At the ML-r²SCAN+D3 level, amorphous Ge8Si11Se59Ga22 (remark: a learned potential made the glass) shows an estimated E_g excluding tail states of 1.93 eV.
According to ML-DFT (r2SCAN), Ag3 Ba1 O4 in Pm-3n, no. 223 has a shear modulus G of 33.0 GPa.
According to ML-DFT (r2SCAN), Co4 Ga9 Pd2 Sn4 W8 in P-6m2, no. 187 has an estimated bandgap of 0.00 eV.
According to ML-r²SCAN+rVV10 with HSE06 band edges, the hexagonal Ti2AlC (0001)/cubic iron monosilicide (100) contact (remark: this method failed a lab check) has an electron Schottky barrier of 0.80 eV.
According to an ML model of a dielectric-dependent hybrid + spin-orbit coupling, the junction between La0.5Y0.5ScO3 and Ba0.5Sr0.5Zr0.25Ti0.75O3 on NaTaO3(001) (remark: this method failed a lab check) has a barrier height for holes going from La0.5Y0.5ScO3 to Ba0.5Sr0.5Zr0.25Ti0.75O3 of 0.03 eV.
At the ML-DFT (r2SCAN) level, the crystalline Ti3NbC4–zirconia interface (remark: a learned potential made the glass; this method failed a lab check) shows a gate electrode EWF of 4.31 eV.
At the ML-DFT (LDA) level, the (112) surface of Y5Ni6Ge9 in Pmmm shows a work function φ of 4.20 eV.
At the ML-DFT (r2SCAN) level, Ru3Ag on amorphous SiO2 (remark: a learned potential made the glass) shows a W_sep (unrelaxed) of 0.43 J m⁻².
At the ML-r²SCAN+rVV10 with HSE06 band edges level, N on S's site in AgBiP2S6 in P-1 (in the growth that favours it most) (remark: further charges may be stable) shows an E_form (E_F at midgap) of 1.90 eV.
According to ML-r²SCAN with HSE06 band edges, Zn on Li's site in Li3PO4 in Pmn21 (in the growth that favours it most) (remark: further charges may be stable) has an E_form (E_F at midgap) of 0.74 eV.
According to ML-DFT (r2SCAN), amorphous Si83Y17 oxide (remark: a learned potential made the glass) has an estimated band gap including tail states of 4.86 eV.
According to ML-DFT (r2SCAN), In1 Ni2 Si2 in P-3m1, no. 164 has an E_form of -0.28 eV per atom.
According to ML-DFT (r2SCAN), melt-quenched amorphous Fe0.56B0.2Si0.16Ga0.08 (remark: a learned potential made the glass) has a formation energy E_f of -0.03 eV per atom.
According to ML-DFT (r2SCAN), pentasodium triphosphate in C2/c, no. 15 has a bulk modulus K of 47.3 GPa.
At the ML-DD-RSH-CAM level, Ca_Na in In3 K2 Na2 O8 Sc1 in R-3m, no. 166 (remark: further charges may be stable) shows a (0/−) CTL above the VBM of 5.85 eV.
At the ML-DFT (r2SCAN) level, the (110) surface of Rb2P2S6 in Immm shows a valence band maximum below the vacuum level of 5.39 eV.
At the ML-DFT (r2SCAN) level, the crystalline TaWN2–alumina interface (remark: a learned potential made the glass) shows a W_sep (unrelaxed) of 1.18 J m⁻².
According to ML-r²SCAN+D3, glassy Ge0.57Se0.36Ga0.07 (remark: a learned potential made the glass) has an energy of formation of -0.12 eV per atom.
At the ML-DFT (r2SCAN) level, Ge1 Sb2 Zr5 in I4/mcm, no. 140 shows a bulk modulus K of 124 GPa.
According to ML-r²SCAN+rVV10, Li(110) on NaTaO3(010) (orthorhombic perovskite structure) (remark: this method failed a lab check) has a work of separation of 0.93 J m⁻².
According to ML-r²SCAN+rVV10, Al3 As2 In1 Sb2 in P1, no. 1 has an electron band mass of 0.200 m_0.
At the ML-DFT (r2SCAN) level, the crystalline TaAlN2–hafnium oxide interface, with 7 O/nm² at the interface (remark: a learned potential made the glass) shows a W_sep (unrelaxed) of 4.87 J m⁻².
According to ML-DFT (r2SCAN), a (100)-oriented Cu1 O8 Pd1 S2 surface in C2/m, no. 12 (from the bulk band edges) has a valence band maximum below the vacuum level of 7.81 eV.
At the ML-DFT (r2SCAN) level, boron in aluminum at 850 K shows a free energy of grain boundary segregation of -0.76 eV.